Machine-learning estimates, not calculations

Compound & Space group & Case & Functional & Binding energy of the complex for Nb_Hf⁰ + Cᵢ²⁻ -> (Nb_Hf-Cᵢ)²⁻ (positive means attraction) [eV] \\
\hline
monoclinic HfO2 & P21/c & Nb on Hf's site next to interstitial C & ML-HSE & 0.75 \\